SrScPH4N2 (Cmce, No. 64) by ML-r2SCAN+rVV10 -> predicted E_gap 1.95 eV
AgGaSnS4 (I-4, No. 82) by ML-r2SCAN+rVV10 -> predicted E_gap 1.80 eV